Learned estimates of DFT results (not first-principles results)

Compound & Space group & System & Method & Remark & Result \\
\hline
rhombohedral B$_{6}$As(01-12) on Ni(111) [Fd-3m] & - & - & ML-r2SCAN+rVV10 & this method failed a lab check & work per unit area to separate the interface into two free surfaces 3.85 J m-2 \\
TaVSi & P-62m & - & ML-r²SCAN & - & intrinsic resistivity at 300 K 69 μΩ-cm \\
monoclinic indium aluminum nitride InAl$_{7}$N$_{8}$ & Cm, monoclinic & N on the Al site, under the most favorable growth conditions for the defect & ML-r2SCAN with HSE06 band edges & further charges may be stable & E$_{form}$ (E$_{F}$ at midgap) 8.29 eV \\
monoclinic ScAs$_{3}$Se$_{6}$(010) & Pm, monoclinic & - & ML-r2SCAN+rVV10 & - & ionization potential 5.46 eV \\
BaTl$_{2}$Te$_{4}$ in bilayer form & - & - & ML-r2SCAN+rVV10 & this method failed a lab check & energy per unit area required to separate the layers 0.323 J m-2 \\
K4SrCa2HgF14 & Pmmm & - & ML-r²SCAN & - & formation enthalpy -3.06 eV per atom \\
Ni$_{2}$B on top of 6H-SiC(000-1) & - & - & ML-r²SCAN & - & interfacial energy 1.72 J m-2 \\
amorphous Hf12As15Te73 & - & - & ML-r2SCAN with HSE06's shift & a learned potential made the glass; this method failed a lab check & predicted optical band gap E$_{g}$ from the Tauc plot 0.77 eV \\
monoclinic potassium aluminum iron bromide K$_{6}$AlFe$_{3}$Br$_{16}$ & Cm, monoclinic & - & ML-r2SCAN+U+rVV10 & - & m$_{h}$* 13.2 m0 \\
CDyRu$_2$Si & #63 & - & ML-r²SCAN & - & incompressibility 199 GPa \\
NiSi$_{2}$(110)/single-layer ZrS$_{2}$ junction & - & - & ML-r2SCAN+rVV10 & - & unrelaxed interfacial cleavage energy 0.39 J m-2 \\
La0.5Y0.5Al0.5In0.5O3/La0.5Y0.5Al0.75Ga0.25O3 on LaAlO3(001) & - & - & an ML model of a dielectric-dependent hybrid+SOC & this method failed a lab check & CBO (La$_{0.5}$Y$_{0.5}$Al$_{0.75}$Ga$_{0.25}$O$_{3}$ relative to La$_{0.5}$Y$_{0.5}$Al$_{0.5}$In$_{0.5}$O$_{3}$) 0.46 eV \\
orthorhombic SSn$_{2}$O(210) & Pnna, orthorhombic & - & ML-r²SCAN & - & r²SCAN adsorption energy of CH$_{3}$ 1.14 eV \\
monoclinic lanthanum iridium silicide La$_{4}$IrSi & P2$_{1}$/m, monoclinic & - & ML-PBEsol & - & formation enthalpy -0.52 eV per atom \\
orthorhombic rhodium germanide Rh$_{5}$Ge$_{3}$ & Cmmm, orthorhombic & Rh vacancy migration, path: the easiest & ML-r2SCAN on a learned potential's paths & - & activation energy for migration 1.74 eV \\
orthorhombic Mg$_{2}$ZnSe$_{2}$S & Cmc2$_{1}$, orthorhombic & Mg-site Al & ML-HSE06 & further charges may be stable & (0/1+) thermodynamic transition level above the valence band edge 3.50 eV \\
tetragonal LaCuOS(001) on tetragonal Cu$_{2}$CdSiTe$_{4}$(001) & - & - & ML-r2SCAN+rVV10 & this method failed a lab check & work per unit area to separate the interface into two free surfaces 1.09 J m-2 \\
monoclinic thallium lead zirconium selenide Tl$_{2}$PbZrSe$_{4}$ & C2/c, monoclinic & - & ML-r2SCAN and r2SCAN+rVV10 & - & ion-clamped dielectric constant 10.9 \\
β-AlIn$_{x}$Ga$_{1-x}$O$_{3}$ (x = 0.25)/β-(Al$_{x}$In$_{1-x}$)$_{2}$O$_{3}$ (x = 0.75) heterojunction on β-Al$_{0.75}$Ga$_{1.25}$O$_{3}$(010) & - & - & an ML model of a dielectric-dependent hybrid+SOC & this method failed a lab check & VBO (β-AlIn$_{0.25}$Ga$_{0.75}$O$_{3}$ relative to β-Al$_{1.5}$In$_{0.5}$O$_{3}$) 0.16 eV \\
Nb(110)/single-layer phosphorene junction & - & - & ML-r2SCAN+rVV10 with HSE06 band edges & this method failed a lab check & E$_{c}$ − E$_{F}$ at the interface 0.60 eV \\
amorphous Lu$_{24.3}$Hf$_{13.7}$O$_{58.3}$N$_{3.7}$ & - & - & ML-r2SCAN+rVV10 & a learned potential made the glass & elastic modulus 131 GPa \\
monoclinic silver chromium sulfide AgCr$_{2}$S$_{4}$ & C2/m, monoclinic & - & ML-r²SCAN & - & shear elastic modulus 21.5 GPa \\
amorphous Mo77P14Y9 oxide & - & - & ML-r2SCAN+rVV10 & a learned potential made the glass & ρ 4.40 g/cm3 \\
Ba5Y2Zr6Sc10Cu & P3m1 & - & ML-r²SCAN & - & formation enthalpy 0.09 eV per atom \\